YCdO2I (#62) by ML-HSE06+D3 -> optical permittivity ε_opt 4.33
(Al2O3)0.274(HfO2)0.522(MgO)0.204 glass by ML-r²SCAN with HSE06's shift (remark: a learned potential made the glass; this method failed a lab check) -> estimated optical band gap E_g from the Tauc plot 5.75 eV
MoPa2O8 (#1), Pa vacancy by ML-HSE06 (remark: further charges may be stable) -> E(0/−) - E_VBM 1.54 eV
Nb3Si3Ni4Sb5 (#6) by ML-r²SCAN -> plasma frequency 2.31 eV
Ru3Se4S2 (#176) by ML-vdW-DF3-opt2 -> estimated VBM–CBM gap 0.07 eV
K0.5Na0.5SbO3/PbTiO3 on AgTaO3(001) by an ML model of a dielectric-dependent hybrid + SOC (remark: this method failed a lab check) -> valence band offset ΔE_v (positive if lower in PbTiO3) -1.77 eV
junction between β-Al1.5In0.5O3 and β-Al0.25In0.5Ga1.25O3 grown on β-Ga2O3(001) by an ML model of a dielectric-dependent hybrid + SOC (remark: this method failed a lab check) -> valence band offset ΔE_v (positive if lower in β-Al0.25In0.5Ga1.25O3) -0.46 eV
GaZn3P3N8 (#139) by ML-r²SCAN -> isotopically pure average lattice thermal conductivity at 300 K (r2SCAN, BTE) 9.4 W/mK